At the ML-r2SCAN level, La2Th4Zn3Al [P-4m2] shows a volume-normalised absorption cross-section of a small spherical particle in water over 700–1350 nm of 3.3 μm²/μm³.